# ML estimates for materials that may not exist (not simulated directly)

We ran ML-r2SCAN with HSE06 band edges on a C dopant on a P site (CP) in AlSiP3 (Pnma, orthorhombic) (in the growth that favours it most) (remark: further charges may be stable) and found that its formation energy with Fermi level in mid gap is 1.9 eV.
We ran ML-r2SCAN+rVV10 with HSE06 band edges on a vacant Se site (VSe) in SiSe2 (P-3m1, trigonal) (in the growth that favours it most) (remark: further charges may be stable) and found that its formation energy with Fermi level in mid gap is 1.1 eV.
When a vacant S site (VS) in Na5TlS4 (P2_1/m, monoclinic) (in the growth that favours it most) is calculated with ML-r2SCAN with HSE06 band edges (remark: further charges may be stable), the formation energy with Fermi level in mid gap is 1.0 eV.
We ran ML-r2SCAN with HSE06 band edges on a N dopant on a Te site (NTe) in AlGeTe (P6_3mc, hexagonal) (in the growth that favours it most) (remark: further charges may be stable) and found that its formation energy with Fermi level in mid gap is 2.3 eV.
We ran ML-r2SCAN+rVV10 with HSE06 band edges on a F dopant on a Se site (FSe) in BaHgSe (P6_3/mmc, hexagonal) (in the growth that favours it most) (remark: further charges may be stable) and found that its formation energy with Fermi level in mid gap is 1.4 eV.
We ran ML-r2SCAN with HSE06 band edges on interstitial S (S_i) in CaCu2S2 (P-3m1, trigonal) (in the growth that favours it most) (remark: further charges may be stable) and found that its formation energy with Fermi level in mid gap is 2.7 eV.
When a Mn dopant on an In site (MnIn) in InP (F-43m, cubic) is calculated with an ML model of the study of a defect (r2SCAN, against HSE06's band edges) (remark: further charges may be stable), the defect's formation energy in mid-gap, under the growth that favours it is 0.8 eV.
When a Na dopant on a Cd site (NaCd) in MgCdTe2 (P-4m2, tetragonal) is calculated with an ML model of the study of a defect (r2SCAN+rVV10, against HSE06's band edges, with one trapped carrier's self-interaction removed) (remark: further charges may be stable), the defect's formation energy in mid-gap, under the growth that favours it is 0.5 eV.
We ran ML-r2SCAN with HSE06 band edges on Sc on O's site in BaWO4 (P21/c) (in the growth that favours it most) (remark: further charges may be stable) and found that its formation energy with Fermi level in mid gap is 1.7 eV.
We ran ML-r2SCAN+rVV10 with HSE06 band edges on a H dopant on a Te site (HTe) in InGeTe3 (P-31m, trigonal) (in the growth that favours it most) (remark: further charges may be stable) and found that its formation energy with Fermi level in mid gap is 1.8 eV.
When a Po-on-Al antisite defect (PoAl) in Ag2Al2PoS3 (C2, monoclinic) (in the growth that favours it most) is calculated with ML-r2SCAN with HSE06 band edges (remark: further charges may be stable), the formation energy with Fermi level in mid gap is 2.4 eV.
We ran ML-r2SCAN with HSE06 band edges on a Pm dopant on a Zn site (PmZn) in Zn2CdHgSe4 (I4/m, tetragonal) (in the growth that favours it most) (remark: further charges may be stable) and found that its formation energy with Fermi level in mid gap is 1.1 eV.
We ran an ML model of the study of a defect (r2SCAN+rVV10, against HSE06's band edges) on Tb on Bi's site in La3Bi5O8I4Cl4 (Pmm2) (remark: further charges may be stable) and found that its defect's formation energy in mid-gap, under the growth that favours it is 0.4 eV.
We ran ML-r2SCAN+rVV10 with HSE06 band edges on a Cl dopant on a S site (ClS) in Ag2In2Te3S (C2, monoclinic) (in the growth that favours it most) (remark: further charges may be stable) and found that its formation energy with Fermi level in mid gap is 0.8 eV.
We ran ML-r2SCAN with HSE06 band edges on a S dopant on an O site (SO) in K2ZrZn2CdO6 (P-1, triclinic) (in the growth that favours it most) (remark: further charges may be stable) and found that its formation energy with Fermi level in mid gap is 1.8 eV.
When a vacant Cd site (VCd) in CdZnSe2 (R3m, rhombohedral) (in the growth that favours it most) is calculated with ML-r2SCAN+rVV10 with HSE06 band edges (remark: further charges may be stable), the formation energy with Fermi level in mid gap is 1.3 eV.
When an I dopant on a S site (IS) in GeAsS (Pnna, orthorhombic) (in the growth that favours it most) is calculated with ML-r2SCAN+rVV10 with HSE06 band edges (remark: further charges may be stable), the formation energy with Fermi level in mid gap is 1.6 eV.
When interstitial Mo (Mo_i) in MoS3 (P-1, triclinic) (in the growth that favours it most) is calculated with ML-r2SCAN with HSE06 band edges (remark: further charges may be stable), the formation energy with Fermi level in mid gap is 3.2 eV.
When H in an interstitial position (H_i) in CuZn2AlTe4 (I-42m, tetragonal) (in the growth that favours it most) is calculated with ML-r2SCAN+rVV10 with HSE06 band edges (remark: further charges may be stable), the formation energy with Fermi level in mid gap is 1.7 eV.
When a Li dopant on a Cd site (LiCd) in Mg3CdTe4 (P-43m, cubic) (in the growth that favours it most) is calculated with ML-r2SCAN+rVV10 with HSE06 band edges (remark: further charges may be stable), the formation energy with Fermi level in mid gap is 0.2 eV.
We ran an ML model of the study of a defect (r2SCAN+rVV10, against HSE06's band edges) on Ni in an interstitial position (Ni_i) in Cd3Se2S (Cc, monoclinic) (remark: further charges may be stable) and found that its defect's formation energy in mid-gap, under the growth that favours it is 1.4 eV.
We ran an ML model of the study of a defect (r2SCAN, against HSE06's band edges) on a P dopant on a Se site (PSe) in MgZn3Se4 (P-43m, cubic) (remark: further charges may be stable) and found that its defect's formation energy in mid-gap, under the growth that favours it is 0.8 eV.
When a Pt dopant on an Ag site (PtAg) in Ag2ZnSTeP3 (Cm, monoclinic) is calculated with an ML model of the study of a defect (r2SCAN, against HSE06's band edges) (remark: further charges may be stable), the defect's formation energy in mid-gap, under the growth that favours it is 1.7 eV.
When interstitial Mn (Mn_i) in MnAlSi (P3_212, trigonal) (in the growth that favours it most) is calculated with ML-r2SCAN with HSE06 band edges (remark: further charges may be stable), the formation energy with Fermi level in mid gap is 3.0 eV.